Estimates for ideal, clean interfaces

Fdd2 Ba3P4(110) on F-43m CdSe(100) by estimated r2SCAN+rVV10 => ideal work of separation 0.9 J m-2